We used a machine-learned model to estimate what the named method would give for every value below; these are not calculations or measurements. Some random noise has been added.

In surrogate r2SCAN, the relaxed separation work associated with the Cu(111)/HfGeO4(001) (scheelite structure) boundary decorated with 2/3 ML of H (remark: not checked against measurements) is 0.0 J/m².
The surrogate r2SCAN+rVV10 functional places the relaxed adhesion energy (work per area to split the interface, minimized over which surface keeps the impurity) for Pd2Si(11-21) (Fe2P structure) coated with Sb(0001), with 1.71 ML of S at the boundary (remark: this method has passed no lab check, and failed one on pairs that react) at 0.3 J/m².
The value we adopt for the surrogate r2SCAN+rVV10 relaxed adhesion energy (work per area to split the interface, minimized over which surface keeps the impurity) of the Sn(100)/delafossite-type PdCoO2(01-12) boundary decorated with H at a dose of 1.3e15 cm^-2 (remark: this method has passed no lab check, and failed one on pairs that react) is about 0.9 J/m².
For reference, the surrogate r2SCAN relaxed film-substrate work of separation for Cr(110)/TiO2(100) (rutile structure) with 11.1 atoms of Si per square nanometre between film and substrate (remark: not checked against measurements) is 1.31 J/m².
[surrogate r2SCAN] The film-substrate work of separation (including relaxation, with the impurity remaining on the surface where it is more stable) for an overlayer of TiAl(101) on β-YF3-type YF3(010) with 8.1 atoms/nm² of S at the buried interface (remark: not checked against measurements) is 0.1 J/m².
Within surrogate r2SCAN, the relaxed film-substrate work of separation for Li(110) on rock salt-type ZrN(001) with 0.92 ML of B between them (remark: not checked against measurements) comes to 1.8 J/m2.
Using surrogate r2SCAN+rVV10, we find that the separation energy per unit area (after relaxation, impurity kept on the side that minimizes the energy) for Ag(001) on TiN(110) (rock salt structure) with 1.2e15 C atoms per square centimetre between them (remark: this method has passed no lab check, and failed one on pairs that react) is 1.7 J/m².
Density functional theory with surrogate r2SCAN+rVV10 puts the relaxed separation work (lower of the values for leaving the impurity on the film or on the substrate) for Ag(111) on PtCoO2(01-12) (delafossite structure) with B at an areal density of 12.7 nm^-2 where the two meet (remark: this method has passed no lab check, and failed one on pairs that react) at about 1.2 J/m².
The short answer is that the surrogate r2SCAN+rVV10 film-substrate work of separation (including relaxation, with the impurity remaining on the surface where it is more stable) for the Ag(001)/tetragonal zirconia-type ZrO2(101) junction incorporating 1.0e15 C atoms per square centimetre (remark: this method failed a lab check: a work of adhesion's change between two substrates) is about 0.6 J/m2.
Here the relaxed separation energy per unit area for the interface between Al3Sc(111) and C49-type TiSi2(111) containing 8.7e14 N atoms per square centimetre (remark: this method has passed no lab check, and failed one on pairs that react) is given by surrogate r2SCAN+rVV10 as 1.35 J/m2.
Using surrogate r2SCAN+rVV10, we find that the relaxed work of separation (impurity left on the energetically preferred surface) for a film of Hf(0001) on Hf-ended aluminium diboride-type HfB2(0001) with an amount of N equivalent to 0.57 ML at the interface (remark: this method has passed no lab check, and failed one on pairs that react) is 4.6 J/m².
Going by surrogate r2SCAN, the work of separation (relaxed, with the impurity staying on whichever surface gives the lower energy) for NiAl(110) on antifluorite-type Li2O(110) with a sheet density of 5.7e14 Cl atoms per cm² between them (remark: not checked against measurements) should be 0.0 J/m².
